Neural-network predictions for materials that may not exist:

CdHfN2 (R-3m, no. 166) was studied in ML-r2SCAN meta-GGA, where its Debye temperature equals 405 K. MgPdPtAg (Pmmm) was studied in ML-r2SCAN meta-GGA, where its Debye temperature equals 280 K.